# Machine-learning estimates for materials that may not exist (not simulated directly)

(011)-oriented CuCdSi₃As₅ surface (space group C222₁) by ML-r2SCAN+rVV10 -> mean of the two principal surface stresses (tension positive) 1.12 N/m
(311)-oriented NbSiP₄RuPt₃ surface (space group Pmma) by ML-r2SCAN meta-GGA -> mean of the two principal surface stresses (tension positive) 1.81 N/m
Ta (space group P42/mnm), (210) surface by ML-r2SCAN meta-GGA -> mean of the two principal surface stresses (tension positive) 2.83 N/m
(112)-oriented NbAgZn₆ surface (space group P4/mmm) by ML-r2SCAN meta-GGA -> mean of the two principal surface stresses (tension positive) 1.95 N/m